1. Ba3As2Se2S4O (P42/mmc): ML-HSE06 ion-clamped dielectric constant 5.09